Rough figures, taken from calculations and perturbed at random.

For the activation energy of diffusion for silver-vacancy-assisted migration of silver-site gallium in Ag, the approximate r2SCAN meta-GGA value is 1.45 eV.
For the electron barrier of TaPt3 on GaN(10-10) (remark: this method failed its lab check), approximate r²SCAN with HSE06 band edges yields 1.0 eV.
The entry for tin interstitial migration in CdTe (2+ charge state) records the approximate HSE06 hybrid DFT migration barrier (in all three dimensions) as 0.84 eV.
Modelling an aluminum-for-silicon substitution complexed with a germanium-for-silicon substitution in α-quartz SiO₂ (No. 154) with approximate PBE0, one finds that the transition level above valence band (0/-1) is about 1.53 eV.
In approximate r²SCAN+rVV10 with HSE06 band edges, the electron barrier associated with Al(001) on BeO(10−10) (wurtzite structure) is about 4.22 eV.
At the approximate HSE06 hybrid DFT level, the binding energy (positive if they attract) (As_Si(+1) + v_C(+1) → As_Si–v_C(+2)) for an arsenic-for-silicon substitution complexed with a vacancy on the carbon sublattice in 4H-SiC (No. 186) is about 0.6 eV.
We report the approximate r2SCAN meta-GGA migration barrier (in all three dimensions) for titanium interstitial migration in rhombohedral LiTaO₃ (4+ charge state) as about 3.52 eV.
Using approximate r2SCAN meta-GGA, we find that the migration barrier (in all three dimensions) for carbon interstitial migration in corundum Al₂O₃ (4+ charge state) (remark: r2SCAN's barrier changed by +0.65 eV from the smaller supercell to the larger, so it may not be converged in the cell's size) is about 4.06 eV.
Using approximate HSE06 hybrid DFT, we find that the segregation energy (from the interior of Si) for substitutional Tl on Ge or Si sites at the Si₀.₅Ge₀.₅/Si(001) interface (incorporated dose: 1.69x10^14 at/cm2) (remark: the alloy is an ordered stand-in) is about -0.28 eV.
This section concerns R-3m MgAl2Se4(0001) on R-3m Bi2Te2Se(0001), whose conduction offset (film less substrate) in approximate r²SCAN+rVV10 with HSE06 band edges is about 1.8 eV.
We report the approximate HSE06 hybrid DFT binding energy (positive if they attract) (Fermi level at mid-gap) for C on O's site next to Cl on O's site in monoclinic ZrO2 (P21/c) (remark: a level of C_O–Cl_O may be missing) as about -0.3 eV.
Turning to a carbon-for-arsenic substitution complexed with a tellurium-for-arsenic substitution in GaAs, the approximate r2SCAN meta-GGA lowest energy found relative to the nearest pair (charge 0, 5.67 Å apart) amounts to about 0.05 eV.
In this work, the binding energy (positive if they attract) (B_Si(-1) + C_N(+1) → B_Si–C_N(0)) for a boron-for-silicon substitution complexed with a carbon-for-nitrogen substitution in β-Si₃N₄ at the approximate r2SCAN meta-GGA level is 1.04 eV.
With approximate r²SCAN (VASP, relaxed, k points: 4), the shift of the electron barrier for substitutional Se on Si site 2 (2 Ti and 3 Si neighbors) in layer 2 of the a-Ti₀.₅₀Si₀.₅₀/Si interface (sample 14) is 0.18 eV.
In the approximate r²SCAN+rVV10 description of Pd (001)/LaScO₃ (010) (remark: this method failed a lab check: a work of adhesion's change between two substrates), the work of separation is about 1.5 J/m².
